Machine-learning estimates, not calculations

Crystal  Method  Remark  Work of separation W_sep [J m-2]
Chevrel-phase Mo3Te4(10-11)/orthorhombic Ru2Si(010) interface  estimated r2SCAN+rVV10  -  1.6
α-Pt2Si(101)/β-W(100) interface  estimated r2SCAN+rVV10  -  4.3
tetragonal BaCu2O2(100)/orthorhombic CaNb2O4(010) interface  estimated r2SCAN+rVV10  -  1.2
Fm-3m TbN(100) on P-3m1 CaMg2N2(10-11)  estimated r2SCAN+rVV10  -  1.5
Pnma Cr3C2(100) on P4/mmm MnIr(101)  estimated r2SCAN+rVV10  -  4.4
cubic AuZn(110)/cubic Gd2O3(110) interface  estimated r2SCAN+rVV10  this method failed a lab check: work of separation  1
cubic NaBr(100)/tetragonal Ba2ZrO4(001) interface  estimated r2SCAN+rVV10  -  0.7
hexagonal NiSb(0001)/cubic Ge(111) interface  estimated r2SCAN+rVV10  this method failed a lab check: work of separation  3
B2 TiRe(100)/rhombohedral CaCN2(11-20) interface  estimated r2SCAN+rVV10  this method failed a lab check: work of separation  1.4
hexagonal Zr5Si3(10-10)/fcc Au(111) interface  estimated r2SCAN+rVV10  -  3.8
cubic LaRu2(110)/rhombohedral ZnSnF6(01-12) interface  estimated r2SCAN+rVV10  this method failed a lab check: work of separation  2.3
CsCl-type NdHg(100)/tetragonal CdZnTe2(001) [zincblende (100)] interface  estimated r2SCAN+rVV10  this method failed a lab check: work of separation  1.7
interface between Ag(111) and TiSi(001)  estimated r2SCAN+rVV10  this method has passed no lab check, and failed one on pairs that react  2.2
Fm-3m Al(110) on I4/m Zr5Te4(110)  estimated r2SCAN+rVV10  -  1.1
cubic GaP(110)/layered antiperovskite Na4OI2(001) interface  estimated r2SCAN+rVV10  -  0.2
γ′-Cu3Al(100)/rhombohedral TlSbTe2(0001) interface  estimated r2SCAN+rVV10  this method failed a lab check: work of separation  0.6